amorphous Ta73Sr22Hf5 oxide by ML-r²SCAN+rVV10 (remark: a learned potential made the glass) => density (d) 7.2 g cm⁻³
Ir₅Pt₆Al₄ (space group P3m1) by ML-r2SCAN meta-GGA => estimated bandgap energy 0.0 eV
ScNi2Ga on Ga2AsSb(001) by ML-r²SCAN with HSE06 band edges (remark: this method failed a lab check) => φBn -0.1 eV
HfV₃Mo₄C₆ (space group P2₁2₁2₁) by ML-r2SCAN meta-GGA => modulus of rigidity (G) 162 GPa
CsTaO3 (space group P31) by ML-r²SCAN+rVV10 => modulus of rigidity (G) 25 GPa
BeGeAsP (space group Cc), sulfur incorporated on the arsenic sublattice (S_As) by an ML model of the study of a defect (r²SCAN, against HSE06's band edges) (remark: further charges may be stable) => defect formation enthalpy at mid-gap EF under the growth conditions most favourable to the defect 1.6 eV
La₄Ag₃S (space group Cmmm) by ML-r2SCAN meta-GGA => K0 56 GPa
Zr3TaN4 (space group Pm-3m), Ta and Zr on each other's sites, charge: 0 by ML-r2SCAN meta-GGA => close anti-site pair energy -0.1 eV
CaZrIrO₆ (space group P-31c), (2-1-12) face by ML-r2SCAN meta-GGA => ionization potential 6.0 eV
SrMgS₂ (space group R-3m) by ML-r²SCAN+rVV10 => average electron effective mass 0.5 m_e
Ta₃Ru₄Zn (space group Pmmm), (001) face by ML-r2SCAN meta-GGA => surface energy σ 2.3 J/m²
CaBeO₂ (space group Pna2₁), nitrogen incorporated on the oxygen sublattice (N_O) by ML-r²SCAN with HSE06 band edges (remark: further charges may be stable) => (-/0) acceptor level above the valence band 2.5 eV